ML-r2SCAN gives NaMgIrH6 in F-43m a hole mass of 7.4 m_e.
ML-r2SCAN predicts that Ag2Au3Sc5O10 in Cmcm (at 300 K) has an isotopically pure lattice thermal conductivity of 8.3 W/(m K).
ML-r2SCAN+rVV10 predicts that LiSrN in P6_3/mmc has a formation energy of -0.62 eV per atom.
ML-r2SCAN gives Si:H glass (74 at.% Si and 26 at.% H, 1.947 g/cm3) (remark: a learned potential made the glass) a static dielectric constant of 11.6.